According to ML-DD-RSH-CAM with spin-orbit coupling, La2AgInSe5 (space group Pnma) has a predicted E_g of 1.57 eV.
At the ML model of an optimally tuned hybrid with spin-orbit coupling level, monoclinic Ba6YCu3O11 (space group Cm, no. 8) shows a predicted E_g of 2.15 eV.
According to ML-DD-RSH-CAM, orthorhombic Ca2TiO4 (space group Pnma, no. 62) has a predicted E_g of 7.85 eV.
According to ML-hybrid DFT (HSE06), tetragonal Ca4BiAs2 (space group I-42d, no. 122) has a predicted E_g of 0.00 eV.